ML-DD-RSH-CAM gives the point defect v(Se) in AgBrFeSe (space group No. 9) (remark: further charges may be stable) a transition level above valence band (0/-1) of 2.18 eV.
ML-r²SCAN predicts that non-crystalline ZrGaHfB (atomic ratio Zr:Ga:Hf:B = 31:12:9:48) (remark: a learned potential made the glass) has a density of 6.97 g/cm³.
ML-r²SCAN predicts that CrCo2NiB4 (space group Pmma) has a formation energy of -0.27 eV per atom.
ML-r2SCAN+rVV10 predicts that Pmc21 InGaN2(100) [wurtzite (11-20)] on P21/m ZrTe3(001) (remark: this method failed a lab check) has a work of separation of 0.48 J/m².